FrAgBaBr4 (P21/m) by ML-r2SCAN+rVV10 -> gap to the next-higher conduction band 1.0 eV
CdAg₂GeTe₃S (Cm) by ML-r2SCAN+rVV10 -> gap to the next-higher conduction band 1.6 eV
La4Sc4PSe10Br (Pna21) by ML-r2SCAN meta-GGA -> gap to the next-higher conduction band 0.0 eV
Ti₃Bi₂Rb₂O₁₀ (I4/mmm) by ML-r2SCAN meta-GGA -> gap to the next-higher conduction band 0.2 eV
Sc₂Mn₂S₅ (R3m) by ML-r2SCAN+rVV10 -> gap to the next-higher conduction band 0.3 eV
Li₃CuH₁₂Pt₂ (P4₂/n) by ML-r2SCAN meta-GGA -> gap to the next-higher conduction band 0.9 eV
Rb₄GeS₄ (P4₂/nmc) by ML-r2SCAN+rVV10 -> gap to the next-higher conduction band 0.2 eV
CuCrMgCsF₈ (Imma) by ML-r2SCAN meta-GGA -> gap to the next-higher conduction band 0.4 eV
K2BaNb6F18 (R-3) by ML-r2SCAN meta-GGA -> gap to the next-higher conduction band 0.0 eV
HgBa₂O₂At₂ (C2/m) by ML-r2SCAN+rVV10 -> gap to the next-higher conduction band 1.0 eV
Pb₂RbAs₅O₁₅ (Pc) by ML-r2SCAN meta-GGA -> gap to the next-higher conduction band 0.2 eV
Ba₂TlKF₆ (P4/mmm) by ML-r2SCAN meta-GGA -> gap to the next-higher conduction band 1.0 eV
SrCd3GeN4 (Cm) by ML-r2SCAN meta-GGA -> gap to the next-higher conduction band 2.6 eV
CaH₂O₂ (I4₁/amd) by ML-r2SCAN meta-GGA -> gap to the next-higher conduction band 1.5 eV
Ti₂ScBr₂Cl₄ (Pmn2₁) by ML-r2SCAN+rVV10 -> gap to the next-higher conduction band 0.0 eV
CdMg₂TeO₆ (R3) by ML-r2SCAN meta-GGA -> gap to the next-higher conduction band 4.0 eV
ScSr₂O₃I (P4/nmm) by ML-r2SCAN+rVV10 -> gap to the next-higher conduction band 0.0 eV
AgPOSe (P2₁) by ML-r2SCAN meta-GGA -> gap to the next-higher conduction band 0.1 eV
CsRb2H3 (P-3m1) by ML-r2SCAN+rVV10 -> gap to the next-higher conduction band 1.0 eV
Mg2ClF3 (P213) by ML-r2SCAN meta-GGA -> gap to the next-higher conduction band 1.6 eV
PuK₂Se₃ (C2/m) by ML-r2SCAN+rVV10 -> gap to the next-higher conduction band 0.0 eV
AlKTe₂ (I4̄) by ML-r2SCAN+rVV10 -> gap to the next-higher conduction band 0.4 eV
VNbMg₂NaKO₈ (R3c) by ML-r2SCAN meta-GGA -> gap to the next-higher conduction band 0.0 eV
In₂SiTe₃ (P1̄) by ML-r2SCAN+rVV10 -> gap to the next-higher conduction band 0.3 eV